Estimates, from a fitted model

Columns: ML-estimated Debye temperature [kelvin]; ML-estimated total thermal conductivity [W/(m K)]
potassium thioarsenate: 198, 1.23
SbRu₂: 301, 8.8
La₀.₇₂Ce₀.₂₈Cu₀.₄Te₂ (Pbcm, #57): 203, 0.81
Nb₂Pd: 308, 31.5
Pb₁.₈₇Bi₀.₁₃Pd: 157, 14.2
Yb₂Ga₈Co: 286, 27.6
NdKSe₄: 212, 1.17
Ta₀.₀₇Ti₀.₉₃: 328, 13.3